Surrogate-model predictions

crystal & theory & remark & work of separation [J/m²] \\
\hline
P63/mmc Ti2GaC(0001) on P-3m1 Ge2As2Te5(0001) & ML-estimated r²SCAN+rVV10 & this method failed a lab check: work of separation & 2.62 \\
Tl(0001) on MoN-ended MoN(11−20) (δ-MoN structure) & ML-estimated r²SCAN+rVV10 & this method has passed no lab check, and failed one on pairs that react & 1.52 \\
K2SnCl6 (110)/CsAu (110) interface & ML-estimated r²SCAN+rVV10 & - & 0.27 \\
MgAg (110)/Th (111) interface & ML-estimated r²SCAN+rVV10 & - & 1.95 \\
RhSi (100)/RuGe (100) interface & ML-estimated r²SCAN+rVV10 & this method failed a lab check: work of separation & 4.04 \\
Pm-3m ZrRu(100) on R32 Ni3Se2(10-11) & ML-estimated r²SCAN+rVV10 & - & 3.06 \\
β-W (100)/HgIn (10-14) interface & ML-estimated r²SCAN+rVV10 & - & 2.96 \\
Nb3Se4 (10-10)/Ni2Si (100) interface & ML-estimated r²SCAN+rVV10 & - & 1.95 \\
Ca (110)/LaTaO4 (100) interface & ML-estimated r²SCAN+rVV10 & this method failed a lab check: work of separation & 1.47 \\
HoHg (110)/AgAlSe2 (101) interface & ML-estimated r²SCAN+rVV10 & this method failed a lab check: work of separation & 1.68 \\
Zr5Al3C (0001)/BaMg2Sb2 (0001) interface & ML-estimated r²SCAN+rVV10 & this method failed a lab check: work of separation & 2.55 \\
Ca3WO6 (10-1)/PrScO3 (001) interface & ML-estimated r²SCAN+rVV10 & - & 2.75 \\